| formula | space group | theory | result |
|---|---|---|---|
| TlVOBr4 | C2, monoclinic | ML-r2SCAN+rVV10 | hole mass 1.18 m_e |
| Ag2CdTiS4 | Pmn21 | ML-r2SCAN+rVV10 | hole mass 1.34 m_e |
| C2H5ICuO4 | P2_1/c, monoclinic | ML-r2SCAN+rVV10 | hole mass 5.6 m_e |
| Cu2NiSiO4 | P2/m, monoclinic | ML-r2SCAN+U | hole mass 2.31 m_e |
| NaKSbCl6 | P-31c, trigonal | ML-r2SCAN+rVV10 | hole mass 19.6 m_e |
| RbIn2AsSe5 | P-3m1 | ML-r2SCAN+rVV10 | hole mass 1.13 m_e |
| Tb14Zn7NiO29 | C2/m, monoclinic | ML-DFT (r2SCAN) | hole mass 4.0 m_e |
| C2H8FV4O4P | Cc | ML-r2SCAN+rVV10 | hole mass 16.4 m_e |
| Fr2CsLuCl6 | Fm-3m, cubic | ML-r2SCAN+rVV10 | hole mass 3.19 m_e |
| BaLiScSe3 | P21/m | ML-r2SCAN+rVV10 | hole mass 0.78 m_e |
| Sr6(O2)7 | C2/m, monoclinic | ML-r2SCAN+rVV10 | hole mass 3.20 m_e |
| CsNa2SbS4 | P-421c | ML-r2SCAN+rVV10 | hole mass 2.71 m_e |
| Co2(TeO3)3 | Pnma | ML-DFT (r2SCAN) | hole mass 4.5 m_e |
| ordered Ba2MgW0.6Mo0.4O6 | I4/m, tetragonal | ML-DFT (r2SCAN) | hole mass 3.24 m_e |
| PbHf3O4Cl6 | Fm-3m, cubic | ML-DFT (r2SCAN) | hole mass 1.36 m_e |
| Cd(ZrO)2(NO4)2 | Cmc21 | ML-r2SCAN+U | hole mass 7.7 m_e |
| NiTcBr6 | P-31m, trigonal | ML-r2SCAN+U+rVV10 | hole mass 3.4 m_e |
| KTlSbSeF11 | P-1, triclinic | ML-r2SCAN+rVV10 | hole mass 5.5 m_e |
| Li4GePtS2O4 | Pnnm, orthorhombic | ML-DFT (r2SCAN) | hole mass 1.73 m_e |
| Ba3YV2O9 | P3m1, trigonal | ML-r2SCAN+U | hole mass 7.4 m_e |
| Ba2Mg4Ti3PdO14 | Pm, monoclinic | ML-DFT (r2SCAN) | hole mass 3.8 m_e |
| K2PbCl4F2 | C2/m, monoclinic | ML-r2SCAN+rVV10 | hole mass 2.22 m_e |
| Rb6ZrIn6Sb10Ru | R-3, rhombohedral | ML-DFT (r2SCAN) | hole mass 0.99 m_e |
| Ag5Cl2F3 | C2/m, monoclinic | ML-DFT (r2SCAN) | hole mass 1.71 m_e |
| Tl2SeI2Br2Cl2 | P2_1, monoclinic | ML-r2SCAN+rVV10 | hole mass 1.69 m_e |
| Li2Ta3AgSe2S3O | C2/c, monoclinic | ML-DFT (r2SCAN) | hole mass 0.63 m_e |
| Cs(GaF4)2 | Aea2 | ML-DFT (r2SCAN) | hole mass 8.7 m_e |
| RbNaYAgCl6 | Pnma | ML-r2SCAN+rVV10 | hole mass 6.0 m_e |
| Dy3Al2As3O15 | I4_1/a, tetragonal | an ML model of a calculation of effective masses (r2SCAN on HSE06's structure, without spin-orbit coupling) | mean hole mass 7.5 mₑ |
| Al7H16N2O4 | P2_1, monoclinic | ML-r2SCAN+rVV10 | hole mass 4.6 m_e |
| TbY3V4O14 | Fd-3m, cubic | ML-r2SCAN+U | hole mass 5.2 m_e |
| RbEuMg4Ta4Mo2O22 | Pbcn, orthorhombic | ML-DFT (r2SCAN) | hole mass 12.6 m_e |